ML estimates for real and hypothetical materials

double perovskite NaGdMgWO6 was studied in ML-r2SCAN+U, where its mean electron mass equals 6 m_e.
CBi2 (#10) was studied in ML-r2SCAN, quasi-harmonic to first order, where its mean linear thermal expansion at 300 K by r2SCAN equals 14 10⁻⁶/K.
Within ML-DFT (r2SCAN), ScSnS (#129) is found to have a bulk modulus of 76 GPa.
A vacancy on the S sublattice in NaCuSiPb2S6 (#82) was studied in an ML model of the study of a defect (r2SCAN, against HSE06's band edges) (remark: further charges may be stable), where its defect's formation energy in mid-gap, under the growth that favours it equals 0.9 eV.
Sr2SnSb4 (#115) was studied in ML-r2SCAN+rVV10, from the Fermi surface, where its mean plasma frequency equals 3.7 eV.
Within ML-hybrid DFT (HSE06), RuW18S35 (#156) is found to have an electronic permittivity of 11.
Within ML-r2SCAN+rVV10, Cs3Sc2Br9 (#167) is found to have a mean electron mass of 8 m_e.
glassy Ta2O5-Al2O3-HfO2 (29.1 mol% HfO2 and 21.4 mol% Al2O3, balance Ta2O5) was studied in ML-DFT (r2SCAN) (remark: a learned potential made the glass), where its static dielectric constant equals 15.
PbGeF6 (001) (#15) was studied in ML-r2SCAN+rVV10, where its surface energy equals 0.4 J/m2.
Within ML-DFT (r2SCAN), Li2CuPd2O6 (C2/m) is found to have a mean electron mass of 2.7 m_e.
Within ML-DFT (r2SCAN), Hf3Zn2Ni2Ir2 (P4/mmm) is found to have a plasma frequency of 3.7 eV.
Cs2PtCl6 (110) [Fm-3m] on BiFeO3 (11-20) [R3c] was studied in ML-r2SCAN+rVV10 with HSE06 band edges, where its valence offset (film less substrate) equals -0.9 eV.
RuIrSi2 (110) (#8) was studied in an ML model of the study of adsorption in HSE06 (starting from r2SCAN's structures), where its adsorption energy of CH3 by HSE06 equals 0.3 eV.
Within ML-hybrid DFT (HSE06), Li2ZnO2 (I4/mmm) is found to have an estimated band gap of 3.6 eV.
Within ML-r2SCAN+rVV10 with HSE06 band edges, K on Si's site in K2HgSiTe4 (I-42m) (remark: further charges may be stable) is found to have a transition level above valence band (+1/0) of 0.4 eV.
Ni5Mg4Te3O18 (#15) was studied in ML-hybrid DFT (HSE06), where its estimated band gap equals 3.7 eV.